Estimated by a model fitted to DFT

hexagonal C(0001) deposited on Sc2O2S(0001) / estimated r2SCAN+rVV10 (remark: this method failed a lab check: work of separation) / work of separation: 0.31 J m-2